Task: estimate the ML-r2SCAN result for BaAcBS₄ (space group P2₁).
Answer: formation energy -1.87 eV/atom

Task: estimate the ML-r2SCAN result for InGa₃Si₄Sn₄As₄ (space group Pmn2₁).
Answer: electronic permittivity 13.6

Q: What does ML-HSE06 give for germanium substituting for phosphorus (GeP) in In₇AlP₈ (space group F4̄3m) (remark: further charges may be stable)?
A: The transition level above valence band (+1/0) is 0.10 eV.

Q: What does ML-r2SCAN+rVV10 with HSE06 band edges give for the cubic CdO(100)/cubic BaO(100) interface?
A: The valence offset (film less substrate) is -0.29 eV.

Task: estimate the ML-r2SCAN result for Tb₂YTlZn₂Ni₃ (space group Cmmm).
Answer: plasma frequency 3.60 eV

Task: estimate the ML-r2SCAN with hybrid band edges result for the a-Zr₀.₉Al₀.₁O₁.₉₅–1L-WS₂ interface (remark: a learned potential made the glass; this method failed a lab check).
Answer: electron barrier 1.48 eV

Task: estimate the ML-r2SCAN result for a (112̄0) slab of Ca₃Ta₆O₁₁ (space group P3̄m1) (from the bulk band edges).
Answer: ionization potential 3.10 eV

Task: estimate the ML-HSE06 result for a (100) slab of α-BP₃N₆ (from the bulk band edges).
Answer: ionization potential 8.26 eV